Values estimated by a neural network for materials that may not exist (not first-principles results)

Within ML-DFT (r2SCAN), La8Y3Al4Ni6Sn5Pd2 (space group P4/nmm) is found to have an estimated VBM–CBM gap of 0.0 eV.
CsErCdTe3 (space group Cmcm) was studied in ML-DFT (r2SCAN) (remark: 4f levels left out), where its estimated VBM–CBM gap equals 2.0 eV.
LiBa4GaSb4 (space group P21) was studied in ML-r²SCAN+rVV10, where its estimated VBM–CBM gap equals 0.7 eV.
Within ML-DFT (r2SCAN), La6Mg2SbO (space group Cm) is found to have an estimated VBM–CBM gap of 0.0 eV.
KNaAlBiO5 (space group P-1) was studied in ML-DFT (r2SCAN), where its estimated VBM–CBM gap equals 2.0 eV.
Ca2H3F (space group P-3m1) was studied in ML-DFT (r2SCAN), where its estimated VBM–CBM gap equals 1.9 eV.
Within ML-DFT (r2SCAN), BaAg2Ga (space group R-3m) is found to have an estimated VBM–CBM gap of 0.0 eV.
Within ML-DFT (r2SCAN), MgGaAlON2 (space group Cmc21) is found to have an estimated VBM–CBM gap of 3.1 eV.
Within ML-r²SCAN+rVV10, SnTi4Se8 (space group F-43m) is found to have an estimated VBM–CBM gap of 0.0 eV.
Al3VNi9Au3 (space group P4/mmm) was studied in ML-DFT (r2SCAN), where its estimated VBM–CBM gap equals 0.0 eV.
V7Tl (space group I4/mmm) was studied in ML-DFT (r2SCAN), where its estimated VBM–CBM gap equals 0.0 eV.
Zr3RuRh2Ga3 (space group P-62m) was studied in ML-DFT (r2SCAN), where its estimated VBM–CBM gap equals 0.0 eV.
Within ML-r²SCAN+rVV10, ZnAgHNF (space group C2) is found to have an estimated VBM–CBM gap of 1.1 eV.
GdK3Sc2S6 (space group P31m) was studied in ML-DFT (r2SCAN), where its estimated VBM–CBM gap equals 2.2 eV.
Within ML-r²SCAN+rVV10, Na2BiPuSe4 (space group P2/m) is found to have an estimated VBM–CBM gap of 0.8 eV.
Within ML-r²SCAN+U, Zn3PbO4(O2) (space group C2/c) is found to have an estimated VBM–CBM gap of 0.5 eV.
Within ML-DFT (r2SCAN), NiGe14Hf17 (space group R3) is found to have an estimated VBM–CBM gap of 0.0 eV.
Within ML-r²SCAN+rVV10, PS2 (space group C2/m) is found to have an estimated VBM–CBM gap of 1.0 eV.
Within ML-DFT (r2SCAN), K4Ti5Tl12Po2O24 (space group C2/m) is found to have an estimated VBM–CBM gap of 1.5 eV.
CdZn2Se2S (space group Cmc2_1) was studied in ML-r²SCAN+rVV10, where its estimated VBM–CBM gap equals 1.8 eV.
Within ML-r²SCAN+rVV10, FPBi (space group Pbcn) is found to have an estimated VBM–CBM gap of 0.8 eV.
Within ML-DFT (r2SCAN), AcB2C (space group Immm) is found to have an estimated VBM–CBM gap of 0.0 eV.
NdTaO4 (neodymium orthotantalate) (space group I222) was studied in ML-DFT (r2SCAN) (remark: 4f levels left out), where its estimated VBM–CBM gap equals 4.6 eV.
Within ML-DFT (r2SCAN), CsW2Se2O12 (space group Pmm2) is found to have an estimated VBM–CBM gap of 0.0 eV.